# Surrogate-model predictions for known or invented materials (not calculations)

compound & symmetry & system & method & adsorption energy E$_{ads}$ of O at the r2SCAN level [eV] \\
\hline
tetragonal Fe$_3$Ru$_4$P & P4/mmm & (112) surface plane & ML-r2SCAN & -0.7 \\